Estimates for ideal, clean interfaces

| Compound | Functional | Remark | Ideal work of separation [J m-2] |
|---|---|---|---|
| Ir3Si(101)/WTe2(001) stack | surrogate r2SCAN+rVV10 | - | 1.28 |
| CdTe(110)/ScAuSn(110) stack | surrogate r2SCAN+rVV10 | - | 1.48 |
| La(111) on Mo-ended Mo2B(001) (CuAl2 structure) | surrogate r2SCAN+rVV10 | this method has passed no lab check, and failed one on pairs that react | 3.07 |
| R-3m PtCoO2(0001) on P-6m2 WC(10-10) | surrogate r2SCAN+rVV10 | - | 5.77 |
| Cu2O(111)/SrBiO3(011) stack | surrogate r2SCAN+rVV10 | - | 1.32 |
| LiGa(111)/HoTl(110) stack | surrogate r2SCAN+rVV10 | - | 1.37 |
| Pnma Nb2C(201) on Fm-3m YH2(111) | surrogate r2SCAN+rVV10 | - | 2.49 |
| SrSi6N8(110)/Mg2SiO4(100) stack | surrogate r2SCAN+rVV10 | - | 2.02 |